Estimates for ideal, clean interfaces

We ran ML-r2SCAN+rVV10 on trigonal Mg4Nb2O9(0001) deposited on cubic LiCl(100) and found that its work of separation is 0.6 J/m².

When cubic LaZn(110) deposited on cubic SrMg(100) is calculated with ML-r2SCAN+rVV10, the work of separation is 1.5 J/m².

When orthorhombic SrSnO3(010) deposited on cubic ZnSe(100) is calculated with ML-r2SCAN+rVV10, the work of separation is 1.2 J/m².

When cubic LiZn(100) deposited on tetragonal CoPt(001) is calculated with ML-r2SCAN+rVV10, the work of separation is 3.3 J/m².

When trigonal Ag2F(10-10) deposited on tetragonal Ir3Si(001) is calculated with ML-r2SCAN+rVV10, the work of separation is 2.1 J/m².

We ran ML-r2SCAN+rVV10 on cubic LuS(100) deposited on orthorhombic GeS(100) (remark: this method failed a lab check: work of separation) and found that its work of separation is 0.9 J/m².

We ran ML-r2SCAN+rVV10 on the Mo2B(101) (CuAl2 structure)–Ni(001) interface (remark: this method has passed no lab check, and failed one on pairs that react) and found that its work of separation is 4.7 J/m².

We ran ML-r2SCAN+rVV10 on orthorhombic RbO(001) deposited on tetragonal CuGaSe2(101) and found that its work of separation is 0.4 J/m².

When cubic Mo(100) deposited on cubic AuZn(100) is calculated with ML-r2SCAN+rVV10, the work of separation is 4.5 J/m².

We ran ML-r2SCAN+rVV10 on cubic Rh2P(110) deposited on tetragonal AgInSe2(101) (remark: this method failed a lab check: work of separation) and found that its work of separation is 1.4 J/m².

We ran ML-r2SCAN+rVV10 on tetragonal MoO2(001) deposited on orthorhombic AlGaN2(010) [wurtzite (10-10)] (remark: this method failed a lab check: work of separation) and found that its work of separation is 2.3 J/m².

When cubic TmAu(110) deposited on tetragonal CuAl2(101) is calculated with ML-r2SCAN+rVV10, the work of separation is 2.4 J/m².

When CuAu(101) on HfO2(110) (polar orthorhombic hafnia structure) is calculated with ML-r2SCAN+rVV10 (remark: this method failed a lab check: a work of adhesion's change between two substrates), the work of separation is 1.2 J/m².

We ran ML-r2SCAN+rVV10 on trigonal GeO2(10-11) deposited on rhombohedral AlF3(10-14) and found that its work of separation is 1.1 J/m².

When monoclinic NbSe3(001) deposited on tetragonal AgTaF6(001) is calculated with ML-r2SCAN+rVV10 (remark: this method failed a lab check: work of separation), the work of separation is 0.5 J/m².

We ran ML-r2SCAN+rVV10 on trigonal SiTe2(01-11) deposited on trigonal Ni2In3(01-11) and found that its work of separation is 1.1 J/m².

When tetragonal Pa(110) deposited on rhombohedral CuAlO2(11-20) is calculated with ML-r2SCAN+rVV10 (remark: this method failed a lab check: work of separation), the work of separation is 2.4 J/m².

We ran ML-r2SCAN+rVV10 on monoclinic NbTe2(10-1) deposited on orthorhombic ZrSi(001) and found that its work of separation is 1.1 J/m².

We ran ML-r2SCAN+rVV10 on cubic Au(100) deposited on monoclinic As2S3(010) (remark: this method failed a lab check: work of separation) and found that its work of separation is 0.6 J/m².

When the TiO2(101) (anatase structure)–Na(110) interface is calculated with ML-r2SCAN+rVV10 (remark: this method failed a lab check: a work of adhesion's change between two substrates), the work of separation is 1.1 J/m².

When the B-terminated TaB2(0001) (aluminium diboride structure)–Nb(110) interface is calculated with ML-r2SCAN+rVV10 (remark: this method has passed no lab check, and failed one on pairs that react), the work of separation is 5.8 J/m².

We ran ML-r2SCAN+rVV10 on tetragonal Nb3Si2(110) deposited on tetragonal W5Si3(110) and found that its work of separation is 4.7 J/m².

When tetragonal FePt(100) deposited on cubic BaMoO3(100) is calculated with ML-r2SCAN+rVV10, the work of separation is 3.3 J/m².

When orthorhombic V6Si5(110) deposited on monoclinic SnNb2O6(001) is calculated with ML-r2SCAN+rVV10 (remark: this method failed a lab check: work of separation), the work of separation is 1.7 J/m².

We ran ML-r2SCAN+rVV10 on rhombohedral GaGeTe(0001) deposited on trigonal CaI2(0001) and found that its work of separation is 0.2 J/m².

When orthorhombic GdScO3(100) deposited on monoclinic Cu2GeSe3(010) is calculated with ML-r2SCAN+rVV10, the work of separation is 1.1 J/m².

We ran ML-r2SCAN+rVV10 on P42/mnm ZnF2(101) on Pnma Cs2S(101) and found that its work of separation is 0.5 J/m².

When hexagonal YCo5(0001) deposited on orthorhombic BiNbO4(010) is calculated with ML-r2SCAN+rVV10 (remark: this method failed a lab check: work of separation), the work of separation is 1.3 J/m².

We ran ML-r2SCAN+rVV10 on hexagonal LiPd(10-10) deposited on rhombohedral RbTmS2(0001) (remark: this method failed a lab check: work of separation) and found that its work of separation is 0.4 J/m².

When P63mc MoN(10-11) on Pnma BaCu2Se2(100) is calculated with ML-r2SCAN+rVV10 (remark: this method failed a lab check: work of separation), the work of separation is 2.3 J/m².

When hexagonal NbSe2(0001) deposited on cubic Ag(110) is calculated with ML-r2SCAN+rVV10, the work of separation is 1.2 J/m².

When the SiO2(111) (α-cristobalite structure)–CoAl(110) interface is calculated with ML-r2SCAN+rVV10 (remark: this method failed a lab check: a work of adhesion's change between two substrates), the work of separation is 1 J/m².